Approximate values from a learned model for known or invented materials (not calculations)

HfNbOSc$_2$ (space group P4/mmm) was studied in ML-r2SCAN, where its bulk modulus B$_{0}$ equals 128 GPa.

Ca$_{2}$HgO$_{2}$Br$_{2}$ (space group C2/m, no. 12) was studied in ML-r2SCAN, where its electron effective mass equals 0.57 m₀.